Rough figures, taken from calculations and perturbed at random

Task: estimate the approximate DFT-HSE06 result for a Nb_Hf-S_O pair in baddeleyite-type HfO2 (remark: a level of Nb_Hf–S_O may be missing).
Answer: Eb (Nb_Hf^{×} + S_O^{×} -> (Nb_Hf-S_O)^{×}, > 0 is attractive) 0.21 eV